These calculated values have been blurred a little, so none is exact

| crystal | symmetry | system | method | result |
|---|---|---|---|---|
| HZO | #7 | complex of silicon on the hafnium site and silicon on the hafnium site, ordered alloy | approximate HSE | (0/+1) level relative to the valence band maximum 1.29 eV |
| 4H-silicon carbide | #186 | complex of arsenic on the silicon site and a carbon vacancy | approximate HSE | (+2/+3) level relative to the valence band maximum 0.83 eV |
| alpha-gallium nitride | - | complex of aluminum on the gallium site and manganese on the gallium site | approximate HSE | (0/+1) level relative to the valence band maximum 0.54 eV |
| c-indium oxide | - | complex of silicon on the indium site and zinc on the indium site | approximate HSE | complex binding energy (energy cost of separating the pair) for neutral pair from neutral constituents 2.31 eV |